Estimated by a model fitted to DFT

Crystal & Functional & Remark & Work of separation [J m⁻²] \\
\hline
P-6m2 MoP(10-11) on P4/mbm Mo3B2(110) & ML-estimated r²SCAN+rVV10 & - & 5.28 \\
V$_3$B$_2$(110) [P4/mbm]/barium zinc oxysulfide (010) [Cmcm] & ML-estimated r²SCAN+rVV10 & this method failed a lab check: work of separation & 1.8 \\
Sr$_2$GeSe$_4$(010) [Ama2]/zirconia(100) [P4$_2$/nmc] & ML-estimated r²SCAN+rVV10 & - & 0.78 \\
molybdenum disulfide (0001) [P6$_3$/mmc]/silver chloride (100) [Fm$\bar{3}$m] & ML-estimated r²SCAN+rVV10 & - & 0.44 \\
Ta$_3$B$_2$(100) [P4/mbm]/cobalt(0001) [P6$_3$/mmc] & ML-estimated r²SCAN+rVV10 & - & 4.66 \\
lithium peroxide (10$\bar{1}$2) [P6$_3$/mmc]/ruthenium diantimonide (110) [Pnnm] & ML-estimated r²SCAN+rVV10 & - & 1.04 \\
tungsten disilicide (001) covered by thallium(0001) & ML-estimated r²SCAN+rVV10 & this method has passed no lab check, and failed one on pairs that react & 1.52 \\
TmTl(100) [Pm$\bar{3}$m]/dititanium carbide (100) [Fd$\bar{3}$m] & ML-estimated r²SCAN+rVV10 & - & 2.53 \\
I4/mmm BaO2(001) on Fm-3m K2O(111) & ML-estimated r²SCAN+rVV10 & - & 0.41 \\
I4/mcm Ni2B(101) on Cmc21 Bi2SiO5(110) & ML-estimated r²SCAN+rVV10 & this method failed a lab check: work of separation & 1.24 \\
lead tungstate (001) covered by cerium(001) & ML-estimated r²SCAN+rVV10 & this method failed a lab check: a work of adhesion's change between two substrates & 1.76 \\
Ga$_3$PO$_7$(11$\bar{2}$0) [R3m]/silver metagermanate (001) [P2$_1$2$_1$2$_1$] & ML-estimated r²SCAN+rVV10 & - & 2.05 \\
Pm-3m AuZn(100) on P21 HfZrO4(001) [ferroelectric hafnia (100)] & ML-estimated r²SCAN+rVV10 & this method failed a lab check: work of separation & 1.23 \\
palladium ditelluride (0001) [P$\bar{3}$m1]/thallium(10$\bar{1}$1) [P6$_3$/mmc] & ML-estimated r²SCAN+rVV10 & - & 0.87 \\
AgScSe$_2$(10$\bar{1}$2) [P$\bar{3}$m1]/barium chloride (001) [Pnma] & ML-estimated r²SCAN+rVV10 & - & 0.52 \\
molybdenum dioxide (100) [P4$_2$/mnm]/silver aluminate (10$\bar{1}$0) [P6$_3$/mmc] & ML-estimated r²SCAN+rVV10 & this method failed a lab check: work of separation & 0.51 \\
tantalum monoboride (101) covered by lanthanum(111) & ML-estimated r²SCAN+rVV10 & this method has passed no lab check, and failed one on pairs that react & 2.99 \\
scandium monogermanide (001) [Cmcm]/indium(101) [I4/mmm] & ML-estimated r²SCAN+rVV10 & - & 1.3 \\
Cmcm TiSi2(021) on P21212 Pd7Se4(010) & ML-estimated r²SCAN+rVV10 & - & 2.86 \\
palladium silicide (0001) [P$\bar{6}$2m]/cobalt(111) [Fm$\bar{3}$m] & ML-estimated r²SCAN+rVV10 & - & 3.51 \\
Nb$_3$B$_2$(110) [P4/mbm]/Ta$_2$Ni(110) [I4/mcm] & ML-estimated r²SCAN+rVV10 & - & 5.44 \\
Cr(110) on HfSi2(111) (C49 structure) & ML-estimated r²SCAN+rVV10 & this method has passed no lab check, and failed one on pairs that react & 4.2 \\
zirconium digermanide (021) [Cmcm]/LaMg(110) [Pm$\bar{3}$m] & ML-estimated r²SCAN+rVV10 & - & 2.54 \\
Pm-3m Sc3InN(100) on Fm-3m YSb(100) & ML-estimated r²SCAN+rVV10 & - & 2.37 \\